amorphous Zr₀.₁₄Te₀.₆₈S₀.₁₈ | ML-r²SCAN with HSE06's shift (remark: a learned potential made the glass; this method failed a lab check) | predicted Tauc gap 0.72 eV
amorphous Ag24Ga26Te50 | ML-r²SCAN with HSE06's shift (remark: a learned potential made the glass; this method failed a lab check) | predicted Tauc gap 0.90 eV